Learned estimates of DFT results:

1. zirconia/OsMo interface: ML-r²SCAN (remark: a learned potential made the glass) unrelaxed work of separation 3.0 J/m²
2. hafnium silicate/Ti3Ru interface: ML-r²SCAN (remark: a learned potential made the glass) unrelaxed work of separation 2.9 J/m²
3. silica/Co3Ti interface: ML-r²SCAN (remark: a learned potential made the glass) unrelaxed work of separation 1.7 J/m²
4. hafnium oxide/Zr3Lu interface: ML-r²SCAN (remark: a learned potential made the glass) unrelaxed work of separation 3.8 J/m²
5. ZnTi on amorphous ZrO2: ML-r²SCAN (remark: a learned potential made the glass) unrelaxed work of separation 3.1 J/m²
6. alumina/crystalline TiAlN2 interface: ML-r²SCAN (remark: a learned potential made the glass) unrelaxed work of separation 1.7 J/m²
7. alumina/Y3Os interface: ML-r²SCAN (remark: a learned potential made the glass) unrelaxed work of separation 3.2 J/m²
8. hafnium oxide/crystalline HfRe interface: ML-r²SCAN (remark: a learned potential made the glass) unrelaxed work of separation 4.2 J/m²
9. hafnium silicate/MgTi interface, interfacial oxygen 2 nm⁻²: ML-r²SCAN (remark: a learned potential made the glass) unrelaxed work of separation 2.0 J/m²
10. zirconia/Ta3Tc interface, interfacial oxygen 7 nm⁻²: ML-r²SCAN (remark: a learned potential made the glass) unrelaxed work of separation 3.2 J/m²
11. zirconia/largely disordered AlZr interface: ML-r²SCAN (remark: a learned potential made the glass) unrelaxed work of separation 3.5 J/m²
12. alumina/crystalline tantalum carbide interface: ML-r²SCAN (remark: a learned potential made the glass) unrelaxed work of separation 1.4 J/m²